Estimated by a model fitted to DFT

silicon, Fe–O complex (Fe$_{i}$–O$_{Si}$) | estimated hybrid DFT (HSE06) | binding energy (positive if they attract) (O_Si(0) + Fe_i(+1) → O_Si–Fe_i(+1)) 1.28 eV
aluminum nitride, N–La complex (N$_{i}$–La$_{Al}$) | estimated hybrid DFT (HSE06) | binding energy (positive if they attract) (Fermi level at the valence band's top) 0.23 eV
wurtzite GaN (P63mc), S on N's site next to Zr on Ga's site | ML-estimated hybrid DFT (HSE06) | binding energy (positive if they attract) (S_N(+1) + Zr_Ga(+1) → S_N–Zr_Ga(+2)) -0.73 eV
c-indium oxide, Mn–Ta complex (Mn$_{i}$–Ta$_{In}$) | surrogate hybrid DFT (HSE06) | binding energy (positive if they attract) (Ta_In(+2) + Mn_i(+3) → Ta_In–Mn_i(+5)) -1.8 eV